A fitted model's guesses for possibly hypothetical materials:

## Sn4Te3O11(TeO3) in P-1
ML-DFT (r2SCAN) results
predicted smallest direct gap: 2.61 eV